Machine-learning estimates, not calculations

## Fm-3m LiI(111) on P-3m1 CaMg2Bi2(0001)
estimated r2SCAN+rVV10 results
work per unit area to separate the interface into two free surfaces: 0.5 J/m^2

## P63/mmc Hf(10-10) on Fm-3m ScS(100)
estimated r2SCAN+rVV10 results
work per unit area to separate the interface into two free surfaces: 1.9 J/m^2

## tetragonal FePt (001) on top of tetragonal CoSn₂ (100)
estimated r2SCAN+rVV10 results
work per unit area to separate the interface into two free surfaces: 3 J/m^2

## tetragonal BiOBr (001) on top of tetragonal AlInAs₂ (100) [zincblende (110)]
estimated r2SCAN+rVV10 results
work per unit area to separate the interface into two free surfaces: 0.2 J/m^2

## C2/m Nb2Se(100) on Fm-3m Yb(111)
estimated r2SCAN+rVV10 results
work per unit area to separate the interface into two free surfaces: 1.8 J/m^2

## C-terminated WC (0001) with a Co (0001) overlayer
estimated r2SCAN+rVV10 results
remark: this method has passed no lab check, and failed one on pairs that react
reversible work per unit area to separate the interface into two free surfaces: 6.3 J/m^2

## InTaO₄ (010) with a Sn (100) overlayer
estimated r2SCAN+rVV10 results
remark: this method failed a lab check: a work of adhesion's change between two substrates
reversible work per unit area to separate the interface into two free surfaces: 0.8 J/m^2

## Fd-3m ZrW2(111) on Fm-3m Rb2O(111)
estimated r2SCAN+rVV10 results
remark: this method failed a lab check: work of separation
work per unit area to separate the interface into two free surfaces: 2.2 J/m^2

## Im-3m Fe(110) on Fm-3m RbBr(100)
estimated r2SCAN+rVV10 results
remark: this method failed a lab check: work of separation
work per unit area to separate the interface into two free surfaces: 0.3 J/m^2

## cubic Bi₄Si₃O₁₂ (110) on top of trigonal BaMg₂P₂ (10-11)
estimated r2SCAN+rVV10 results
work per unit area to separate the interface into two free surfaces: 0.9 J/m^2

## cubic ScS (100) on top of chalcopyrite AgGaTe₂ (110)
estimated r2SCAN+rVV10 results
remark: this method failed a lab check: work of separation
work per unit area to separate the interface into two free surfaces: 0.7 J/m^2

## trigonal Ti₆O (0001) on top of zinc-blende ZnTe (100)
estimated r2SCAN+rVV10 results
remark: this method failed a lab check: work of separation
work per unit area to separate the interface into two free surfaces: 2.1 J/m^2

## Pa-3 SrN2O6(100) on I-4 ZnAl2Se4(001)
estimated r2SCAN+rVV10 results
work per unit area to separate the interface into two free surfaces: 0.4 J/m^2

## P6/mmm TiB2(10-11) on I41/amd Sn(110)
estimated r2SCAN+rVV10 results
work per unit area to separate the interface into two free surfaces: 2 J/m^2

## hexagonal NiSb (10-11) on top of cubic GeTe (111)
estimated r2SCAN+rVV10 results
remark: this method failed a lab check: work of separation
work per unit area to separate the interface into two free surfaces: 1.4 J/m^2

## β-WP₂ (111) on top of fcc Al (111)
estimated r2SCAN+rVV10 results
work per unit area to separate the interface into two free surfaces: 2.3 J/m^2